Machine-learning estimates, not calculations

## α-Al2O3 (space group R-3c), K_Al substitutional defect adjacent to Li substituting for Al
ML-HSE06 results
reaction energy gain for K_Al(-2) + Li_Al(-2) → K_Al–Li_Al(-4): -1.34 eV

## monoclinic HfO2, Nb_Hf-Ni_i complex
ML-estimated HSE06 results
binding energy of the +1 complex: 0.35 eV

## alpha-quartz GeO2 (space group P3121), single Cd atom replacing Ge next to the Ti-on-Ge substitution
ML-HSE06 results
energy lowering upon pairing, Cd_Ge(+1) + Ti_Ge(+1) → Cd_Ge–Ti_Ge(+2): 0.53 eV

## diamond, single C interstitial next to interstitial O
ML-estimated HSE06 results
binding energy of the complex formed via C_i(+1) + O_i(0) → C_i–O_i(+1): 3.58 eV

## wurtzite GaN, 1NN complex of the Cu interstitial with a single Mg atom replacing Ga
ML-estimated HSE06 results
equilibrium binding energy at the conduction band's bottom: 0.78 eV

## alpha-quartz SiO2, single As atom replacing O next to Al at a site normally held by Si
surrogate HSE06 results
binding energy evaluated at the valence band's top: 5 eV

## HfSiO4 (space group I41/amd), Ge substituting for Si paired with a vacancy on the Si site
surrogate HSE06 results
binding energy with pair and constituents neutral: 0.08 eV

## zircon (ZrSiO4), complex of an Al atom occupying a Zr site and a Cd_Si substitution
ML-predicted HSE06 results
pair binding energy (Al_Zr(-1) + Cd_Si(-1) → Al_Zr–Cd_Si(-2)): 0.49 eV

## wurtzite AlN, interstitial Fe next to interstitial Li
ML-HSE06 results
binding energy of the complex formed via Fe_i(0) + Li_i(+1) → Fe_i–Li_i(+1): 0.34 eV

## crystalline InGaZnO4, with Ga and Zn ordered in rows, S on O's site next to Y on In's site
ML-predicted HSE06 results
binding energy (positive if they attract) (S_O(+4) + Y_In(0) → S_O–Y_In(+4)): 0.18 eV

## rhombohedral perovskite LaAlO3, Fe at a site normally held by La directly beside an extra H atom between lattice sites
ML-HSE06 results
binding energy (positive if they attract) (Fermi level at the valence band's top): 0.45 eV

## bixbyite In2O3 (space group Ia-3), C_In-Zn_In pair
estimated HSE06 results
defect-pair binding energy for C_In(+1) + Zn_In(0) → C_In–Zn_In(+1): 1.03 eV

## 3C-SiC, 1NN complex of a single Sc atom replacing C with Be on the C sublattice
surrogate HSE06 results
pair binding energy at total charge 0: 1.99 eV

## SiGe, ordered as zinc blende (the real alloy is random), Au on Ge's site next to Au on Ge's site
estimated HSE06 results
complex binding energy for total charge -2: 0.46 eV

## bixbyite Sc2O3, substitutional Li on the Sc site next to the Sc vacancy
ML-HSE06 results
binding energy with pair and constituents neutral: 1.59 eV

## monoclinic ZrO2 (space group P21/c), substitutional Zn on the Zr site paired with As substituting for O at nearest-neighbour distance
ML-predicted HSE06 results
binding energy evaluated at the conduction band's bottom: 0.28 eV

## β-Si3N4, nearest-neighbor pair of yttrium replacing a silicon atom and an Al_Si substitution
ML-estimated HSE06 results
pair binding energy at total charge +1: 0.51 eV

## HfZrO4 (space group Pc), Al at a site normally held by Hf paired with substitutional Zn on the Zr site at nearest-neighbour distance, an ordered alloy
estimated HSE06 results
binding energy at E_F = the conduction band's bottom: -0.06 eV

## β-Ga2O3 (space group C2/m), interstitial F next to substitutional B on the Ga site
estimated HSE06 results
binding energy, neutral complex from neutral partners: 0.69 eV

## Si (silicon), pair made of a vanadium interstitial and Pt on a lattice site
estimated DFT-HSE06 results
association energy for neutral pair from neutral constituents (positive means attraction): 1.6 eV

## bixbyite Y2O3, P_Y substitutional defect directly beside a single Fe atom replacing Y
ML-HSE06 results
binding energy of the complex formed via Fe_Y(+2) + P_Y(+2) → Fe_Y–P_Y(+4): -0.2 eV

## CuAu-I ordered InGaAs2 (space group P-4m2), one Lu atom in place of a host Ga atom adjacent to Be occupying one In site, an ordered alloy
estimated HSE06 results
binding energy (positive if they attract) (Be_In(-1) + Lu_Ga(0) → Be_In–Lu_Ga(-1)): 0.21 eV

## BN (space group F-43m), single C atom replacing N as a nearest neighbour of interstitial Cl
ML-predicted HSE06 results
binding energy (positive if they attract) (between neutral defects): 4.88 eV

## zinc-blende InP (space group F-43m), interstitial Li immediately neighbouring the Zn_In substitutional defect
ML-HSE06 results
binding energy for all-neutral constituents: 1.79 eV